Estimates, from a fitted model

# ML-estimated fundamental gap [eV]; ML-estimated thermal conductivity [W/(m K)]; ML-estimated melting point [kelvin]; ML-estimated dielectric constant; ML-estimated compression modulus [GPa]
Ca0.05Eu0.95O, 1.1 2.3 2314 28.4 107
Rb₃Dy₃Sr₂S₁₁Mo, 2.0 0.8 1387 11.8 34.1
NdAgSe2, 1.6 0.9 1459 17.8 57
KInP₁.₉As₀.₁S₇ (C2, no. 5), 2.8 1.0 881 9.3 18.0
K₂Zn₃Te₄, 2.5 1.0 1102 10.7 24.0
Sr₁.₉₆Ca₀.₀₄MgSi₂O₇, 7.1 2.2 1901 8.2 103
Bi₀.₈Y₀.₂VO₄, 2.7 1.5 1278 32.4 81
Lu0.4Ho0.6VO4 (I41/amd), 3.7 6.8 2026 10.9 138
DyV₂IrO₈, 1.9 3.6 1643 10.9 116
TiSiTe₆ (C2/m, no. 12), 0.53 1.1 977 29.8 26.9
Ca2SrGeO4, 3.4 2.2 1660 16.8 90
Sb₂WI₂O₁₁, 3.1 2.4 1087 16.5 60
Li₂V₈Ga₄O₂₇, 2.7 2.8 1125 10.5 69
SnSb₀.₈₅Cr₀.₁₅BS₄, 1.8 1.2 869 17.4 23.2
CrCl₂.₉₆F₀.₀₄ (C2/m, no. 12), 2.3 2.1 827 5.4 22.0
Na₀.₂₇K₀.₇₃AsSe₂ (Cc, no. 9), 1.9 0.77 694 12.4 16.9
Sr₆LuInB₆O₁₈ (R3̄, no. 148), 5.3 1.7 1786 10.1 88
K₂Cr₃CuSe₆, 0.9 1.4 1250 11.7 51
Cs2In6Sn3S14, 2.1 0.9 1122 18.6 33.2
Sm₃Sn₆N₁₁, 1.8 8 1744 20.7 170
NaMo₂O₅ (Pmmn, no. 59), 0.66 4.7 1368 12.5 97
Na₁.₈₄Ag₀.₁₆CdSiS₄ (I4̄, no. 82), 3.2 1.0 1107 8.9 38.3
Li₆Tl₂Zn₃Si₃Se₁₃, 2.5 0.75 1025 11.3 37.5
CaOC₃H₁₀N₂, 5.7 1.9 493 4.87 18.4
YMg₂TlTe₄, 1.5 0.9 1368 19.2 31.0
Sr9Yb2Ge1.2Si4.8O24, 4.0 2.7 2135 11.8 110
Y₂NiSiO₆ (P2₁/c, no. 14), 4.0 3.6 2118 13.4 181
Al₂Cu₂Ge₄O₁₃, 3.7 4.8 1595 7.2 90
CuGa₀.₅₆In₀.₄₄Se₂, 1.3 3.8 1249 11.3 61
La1.57Fe0.43O3, 3.1 2.9 2184 21.5 127
Sn₀.₁₉₄Pt₀.₇₇₆S₂, 1.1 17 1202 15.1 55
BeSi₀.₉₈Ge₀.₀₂P₂, 2.0 49 1928 10.1 103